Estimated by a model fitted to DFT

V₂C(010) [Pbcn] deposited on Cs₂S(001) [Pnma] was studied in ML-estimated r2SCAN+rVV10 (remark: this method failed a lab check: work of separation), where its interface separation energy equals 1.31 J m⁻².
Cmcm NiB(010) on P6/mmm AlB2(10-12) was studied in ML-estimated r2SCAN+rVV10, where its interface separation energy equals 3.08 J m⁻².
Within ML-estimated r2SCAN+rVV10, Mo₂B(101) [I4/mcm] deposited on TiW(100) [Fd3̄m] [bcc (100)] is found to have an interface separation energy of 5.34 J m⁻².
I4/mcm Ta5Ge3(101) on P63/mmc AgCoO2(0001) was studied in ML-estimated r2SCAN+rVV10 (remark: this method failed a lab check: work of separation), where its interface separation energy equals 2.66 J m⁻².